Surrogate-model predictions

Within ML-estimated HSE06, a nearest-neighbor pair of chlorine replacing a silicon atom and a Cl_C substitution in 4H-SiC is found to have an energy lowering upon pairing, Cl_C(+3) + Cl_Si(+1) → Cl_C–Cl_Si(+4) of 0.28 eV.

Within ML-HSE06, La substituting for Si beside a Be_Si substitution in orthorhombic Si2N2O is found to have an association energy for Be_Si(-2) + La_Si(-1) → Be_Si–La_Si(-3) of -1.09 eV.

Within surrogate HSE06, Mo in place of one In atom beside Li in place of one In atom in bixbyite In2O3 is found to have a binding energy of the +2 complex of 1.7 eV.

Within estimated HSE06, Hf on Ti's site next to a vacancy of Ti in rutile TiO2 is found to have a defect-pair binding energy for Hf_Ti(0) + v_Ti(0) → Hf_Ti–v_Ti(0) of -0.01 eV.

Within surrogate HSE06, a nearest-neighbor pair of a Sc atom occupying a Hf site and Be substituting for Hf in polar orthorhombic HfO2 is found to have a neutral binding energy of 1.15 eV.

An extra Cu atom between lattice sites directly beside Se substituting for N in cubic BN was studied in surrogate HSE06, where its energy released by the reaction Se_N(+1) + Cu_i(+2) → Se_N–Cu_i(+3) equals -1.57 eV.

Cl on O's site next to interstitial N in corundum (Al2O3) was studied in ML-estimated HSE06, where its neutral complex dissociation energy equals 5.14 eV.

A Cr interstitial beside a Sn_Si substitution in β-Si3N4 was studied in ML-predicted HSE06, where its reaction energy gain for Sn_Si(-2) + Cr_i(+1) → Sn_Si–Cr_i(-1) equals 2.31 eV.

The N_S substitutional defect immediately neighbouring substitutional P on the S site in 2H-WS2 [P63/mmc] was studied in ML-predicted HSE06, where its binding energy of the complex formed via N_S(-1) + P_S(-1) → N_S–P_S(-2) equals -0.21 eV.

Within estimated HSE06, N substituting for O beside B at a Be site in wurtzite BeO [P63mc] is found to have a binding energy when E_F lies at the conduction band's bottom of -1.55 eV.

Within ML-HSE06, Cu on Zr's site next to W on Zr's site in monoclinic ZrO2 is found to have a pair binding energy (Cu_Zr(+1) + W_Zr(+2) → Cu_Zr–W_Zr(+3)) of 0.08 eV.

Interstitial Co next to interstitial Na in silicon was studied in ML-HSE06, where its pair binding energy for a Fermi level at the valence band's top equals -0.28 eV.